Estimates, from a fitted model

# ML-estimated volume per atom [Å^3]; ML-estimated Debye characteristic temperature [K]
Dy2Ti2Se2O5 15.59, 350
SeRbTeO7 15.64, 280
Sc5B3O12 10.49, 700
tetragonal EuBaSTe [P4/nmm] 33.7, 190
KCa2TiSi2O8F 13.18, 530
Ca0.09Cu0.91CrFeO4 [Fd-3m] 10.19, 540
O10H8Cl2PbSr2 11.95, 280
H11C5N6IO 10.99, 230